| compound | symmetry | method | static dielectric constant κ |
|---|---|---|---|
| MgSb4Se7 | P-1 | ML-DFT-r2SCAN | 48.1 |
| Li6C4BrCl | P1 | ML-DFT-r2SCAN | 9.1 |
| Sr2Bi2GaTi3O12 | P1 | ML-DFT-r2SCAN | 52.4 |
| Dy2MgSiO6 | P21/c | ML-DFT-r2SCAN | 15.7 |
| CaZrCoSnO6 | Pc | ML-r2SCAN+U and HSE06 | 18.4 |
| Rb2TlNpO6 | I4/mmm | ML-PBEsol+U | 15.4 |
| Sr7Sn8F44 | P63/mmc | ML-DFT-r2SCAN | 8.3 |
| Tl2BeGeS4 | P212121 | ML-r2SCANh | 19.8 |
| CaMgMo2O8 | I-4m2 | ML-DFT-r2SCAN | 10.8 |
| YScGeO5 | C2/c | ML-DFT-r2SCAN | 17.0 |
| CsRbNpS3 | C2/c | ML-r2SCAN and r2SCAN+rVV10 | 9.8 |
| Sm2YAu3Sb4 | I-42d | ML-DFT-r2SCAN | 28.7 |
| RbNiF3 | Pm-3m | ML-r2SCAN+U and HSE06 | 5.68 |
| Ca2TaGa2Mo2O12 | P-1 | ML-r2SCAN+U and HSE06 | 25.7 |
| NaTbS2 | R-3m | ML-r2SCAN and r2SCAN+rVV10 | 12.6 |
| BaLu2(SO3)4 | Cc | ML-r2SCANh | 8.7 |
| Sc2Ni2BiSb | Pm | ML-DFT-r2SCAN | 23.6 |
| Fr2NaBe4BiF14 | R3c | ML-DFT-r2SCAN | 7.4 |
| Tl2Zn7Mo8F47 | P-31c | ML-r2SCAN+U and HSE06 | 8.1 |
| AlCr12Rh7O48 | P1 | ML-r2SCAN+U and HSE06 | 9.5 |
| Ca8MoSe7O32 | P-1 | ML-DFT-r2SCAN | 9.2 |
| CsNa2NbO4 | I-42m | ML-DFT-r2SCAN | 6.6 |
| BaLaAgTeSe2 | Cmcm | ML-r2SCAN and r2SCAN+rVV10 | 14.0 |
| NaHoF4 | P4/nbm | ML-DFT-r2SCAN | 8.0 |